Machine-learning estimates for known or invented materials (not calculations).

ML-HSE06 + SOC gives the interface of Al₀.₁₈₇₅Ga₀.₈₁₂₅As₀.₅P₀.₅ with AlAsP (P fraction 0.4375) grown on Al₀.₈₁₂₅Ga₀.₁₈₇₅Sb(001) (remark: this method failed a lab check) an electron barrier from the first layer into the second of 0.1 eV.